Properties predicted by machine learning for known or invented materials

CuFeGe2O6 (C2/c) by ML-r²SCAN+U (remark: without LO-TO splitting) → highest-frequency Γ mode without LO–TO splitting 841 cm⁻¹
SrCa$_2$Ni$_2$Rh$_7$ (R$\bar{3}$m, No. 166) by ML-r²SCAN → ω$_p$ 3.72 eV